Machine-learning estimates, not calculations

Crystal, Functional, Work of separation [J/m²]
P42/mnm RuO2(110) on R-3m HgIn(10-14), ML-predicted r²SCAN+rVV10, 1.62